* Al₃Sc(111)/BaO(001): ML-r²SCAN+rVV10 with HSE06 band edges n-type barrier height 0.38 eV
* CuZn(110)/AlF₃(101̄0): ML-r²SCAN+rVV10 with HSE06 band edges n-type barrier height 2.45 eV
* Li(110)/rutile-structured GeO₂(100): ML-r²SCAN+rVV10 with HSE06 band edges n-type barrier height -0.16 eV
* V(110) on CaTiO3(001) (orthorhombic perovskite structure): ML-r²SCAN+rVV10 with HSE06 band edges n-type barrier height -0.03 eV
* NiAl(110)/BaO-terminated BaSnO₃(001): ML-r²SCAN+rVV10 with HSE06 band edges n-type barrier height -0.52 eV
* Ni(111)/Sc₂Si₂O₇(110): ML-r²SCAN+rVV10 with HSE06 band edges n-type barrier height 2.07 eV
* CuZn(110) on SiO2(110) (rutile structure): ML-r²SCAN+rVV10 with HSE06 band edges n-type barrier height 3.31 eV
* Ir(111)/Nb₂O₅(111): ML-r²SCAN+rVV10 with HSE06 band edges n-type barrier height 0.91 eV
* Cd(0001)/MgF₂(100): ML-r²SCAN+rVV10 with HSE06 band edges n-type barrier height 1.87 eV
* Ti(0001)/SnO₂(101): ML-r²SCAN+rVV10 with HSE06 band edges n-type barrier height -0.16 eV
* Zn(0001)/LiAlO₂(100): ML-r²SCAN+rVV10 with HSE06 band edges n-type barrier height 2.31 eV
* Cu(001)/Li₃PO₄(010): ML-r²SCAN+rVV10 with HSE06 band edges n-type barrier height 4.13 eV